A fitted model's guesses for materials that may not exist

- GdRhIn [P-62m], (11-21) surface: ML-RPBE *CH₃ adsorption energy ΔE from RPBE 0.79 eV
- rhombohedral ScY₂Sr₆Si₃Se₁₅ [R3m, #160]: ML-r2SCAN+rVV10 plasma energy ħω_p 1.33 eV
- In24Al7BiP32 [P-43m]: ML-r2SCAN meta-GGA estimated band gap E_g 0.60 eV
- orthorhombic AlSc₅Li₂ [Immm, #71]: ML-r2SCAN meta-GGA compression modulus 49.0 GPa
- rhombohedral Na₂IF [R3̄m, #166]: ML-HSE06 hybrid DFT estimated band gap E_g 4.37 eV
- LuNbO4 [C2/c], Pr on Nb's site: an ML model of the study of a defect (r2SCAN, against HSE06's band edges) (remark: further charges may be stable) energy of formation of the defect with the Fermi energy at the gap centre, in the growth limit that favours it 1.10 eV
- Pd(111)/Al-terminated AlB₂(0001) interface: ML-r2SCAN+rVV10 (remark: this method failed a lab check) W_sep 4.32 J/m^2
- pyrochlore Sn₂Dy₂O₇, O vacancy diffusion, ion charge: -2, path: the easiest: ML-r2SCAN on a learned potential's paths migration barrier 0.78 eV
- tetragonal Au₇Mg₄CsS₈ [P4̄, #81]: ML-r2SCAN and r2SCAN+rVV10 static dielectric constant 8.1
- Pt(111)/single-layer MoTe₂ junction: ML-r2SCAN+rVV10 unrelaxed work of adhesion 1.41 J/m^2
- tetragonal Fe₃GaNb₃Ge₇ [P4̄m2, #115]: ML-r2SCAN meta-GGA plasma energy ħω_p 1.83 eV
- Se10H10F4N3SbO [Cc]: ML-r2SCAN+rVV10 electron effective mass m* 1.88 m₀
- SrSnO₃–LaScO₃ heterointerface, coherently strained to (001)-oriented Ba₀.₅Pb₀.₅Hf₀.₂₅Sn₀.₇₅O₃: an ML model of a dielectric-dependent hybrid with spin–orbit coupling (remark: this method failed a lab check) conduction band offset E_c(LaScO₃) − E_c(SrSnO₃) 2.61 eV
- amorphous Y₂₆.₈Hf₁₅.₁O₃₃.₇N₂₄.₄: ML-r2SCAN+rVV10 (remark: a learned potential made the glass) gravimetric density 6.74 g/cm3
- Mn3Ni2 [P4/mmm], (100) surface: ML-RPBE *OOH adsorption energy ΔE from RPBE 2.58 eV
- orthorhombic Nb₂TaY₉N₁₂(100) surface [Pbcm, #57]: ML-r2SCAN meta-GGA F adsorption energy (r2SCAN) -3.05 eV
- R-3m RbDyS2(10-14) on R-3m B6As(10-11): ML-r2SCAN+rVV10 with HSE06 band edges (remark: 4f levels left out) valence band offset E_v(RbDyS₂) − E_v(B₆As) -0.40 eV
- ErNbO4 [C2/c], (11-1) surface, from the bulk band edges: ML-r2SCAN meta-GGA (remark: 4f levels left out) ionisation energy 5.91 eV
- amorphous Sn-W-P-Zn-O (cation ratio Sn:W:P:Zn = 71:11:10:8): ML-r2SCAN+rVV10 (remark: a learned potential made the glass) formation energy -1.85 eV/atom
- ErBi on InAlAs₂(110): ML-r2SCAN meta-GGA interface energy per unit area 0.00 J/m^2
- rhombohedral SMoO₃(112̄0) surface [R3c, #161]: ML-r2SCAN+U surface energy σ 0.60 J/m^2
- B in the Pd matrix (T = 750 K): ML-r2SCAN meta-GGA Gibbs free energy of grain boundary segregation -0.31 eV
- Ca2Rh5Sb2 [P4/mmm]: ML-r2SCAN meta-GGA plasma energy ħω_p 3.45 eV
- monoclinic C₅H₆LiN₃O₃ [P2₁/c, #14], C vacancy defect (Vac_{C}): ML-HSE06 hybrid DFT (remark: further charges may be stable) (0/−) thermodynamic transition level above the valence band edge 3.39 eV
- tetragonal Al₄PbMgSe₈ [P4̄, #81]: ML-r2SCAN+rVV10 effective mass of holes 2.14 m₀
- Os(0001)/MgGa₂O₄(001) interface: ML-r2SCAN+rVV10 (remark: this method failed a lab check) W_sep 1.08 J/m^2
- orthorhombic AuCs₂H₂(401) surface [Cmce, #64]: ML-r2SCAN+rVV10 vacuum work function 1.85 eV
- Sc4TaN5 [I4/m]: ML-r2SCAN meta-GGA shear modulus of elasticity 186 GPa
- C16H10AuN6CsS6 [P21/c]: ML-r2SCAN+rVV10 electron effective mass m* 6.0 m₀
- amorphous Al-Hf-Mg-Si-O (cation ratio Al:Hf:Mg:Si = 42:31:21:6): ML-r2SCAN+rVV10 (remark: a learned potential made the glass) elastic modulus 140 GPa
- orthorhombic Co₃FeB₂ [Fmm2, #42]: ML-r2SCAN meta-GGA room-temperature resistivity 22.3 μΩ cm
- tetragonal SiB₄S₄ [I4̄, #82]: ML-HSEsol (remark: without LO-TO splitting) highest optical phonon frequency at Γ 848 1/cm